Estimated by a model fitted to DFT

cubic AlP(110)/orthorhombic ScAlN₂(110) [wurtzite (10-10)]
functional: surrogate r²SCAN+rVV10
ideal work of separation (W_sep): 1.4 J/m2

Pnma HfSi(210) on Pm-3n Nb3Pt(100)
functional: surrogate r²SCAN+rVV10
ideal work of separation (W_sep): 4.2 J/m2

orthorhombic KO(110)/orthorhombic LaInO₃(100)
functional: surrogate r²SCAN+rVV10
ideal work of separation (W_sep): 0.9 J/m2

cubic CoAl₂O₄(100)/tetragonal LaOF(001)
functional: surrogate r²SCAN+rVV10
ideal work of separation (W_sep): 2.8 J/m2

hexagonal Zr(0001)/bcc Na(100)
functional: surrogate r²SCAN+rVV10
ideal work of separation (W_sep): 1.2 J/m2

Pm-3m BaNbO3(100) on Pm-3m ThRh3(111)
functional: surrogate r²SCAN+rVV10
ideal work of separation (W_sep): 2.4 J/m2

P63/mmc Re(0001) on R-3m Ba2PCl(0001)
functional: surrogate r²SCAN+rVV10
remark: this method failed a lab check: work of separation
ideal work of separation (W_sep): 0.7 J/m2

face-centered cubic Ni(110)/tetragonal TeO₂(100)
functional: surrogate r²SCAN+rVV10
remark: this method failed a lab check: work of separation
ideal work of separation (W_sep): 1.7 J/m2

PbFCl-type NdSF(001)/cubic GaSb(100)
functional: surrogate r²SCAN+rVV10
ideal work of separation (W_sep): 0.4 J/m2

antiperovskite Ti₃InN(111)/hexagonal InGaO₃(0001)
functional: surrogate r²SCAN+rVV10
remark: this method failed a lab check: work of separation
ideal work of separation (W_sep): 3.5 J/m2

cubic TbHg(100)/rhombohedral RbErS₂(101̄4)
functional: surrogate r²SCAN+rVV10
remark: this method failed a lab check: work of separation
ideal work of separation (W_sep): 1.6 J/m2

hexagonal MoTe₂(0001)/orthorhombic PdF₄(100)
functional: surrogate r²SCAN+rVV10
ideal work of separation (W_sep): 1.1 J/m2

Ni(001) on LiYF₄(112) (scheelite structure)
functional: surrogate r²SCAN+rVV10
remark: this method failed a lab check: a work of adhesion's change between two substrates
separation work: 0.7 J/m2

L10 MnPt(101)/L12 ScRh₃(111)
functional: surrogate r²SCAN+rVV10
ideal work of separation (W_sep): 4.3 J/m2

tetragonal HfSiS(001)/face-centered cubic Ni(110)
functional: surrogate r²SCAN+rVV10
ideal work of separation (W_sep): 2.2 J/m2

hexagonal Ti(101̄1)/tetragonal Ta₃B₂(111)
functional: surrogate r²SCAN+rVV10
ideal work of separation (W_sep): 5.4 J/m2